# Estimates from a network trained on simulations for real and hypothetical materials

Calculations on the (041) surface of In4Ga2N (space group Pbam, No. 55) with ML-r2SCAN yield a surface energy of 0.4 J/m2.
Calculations on Sr2GeC3O10 (space group P21, No. 4) (T/K = 300) with ML-r2SCAN yield an isotopically pure lattice thermal conductivity of 1.3 W/(m K).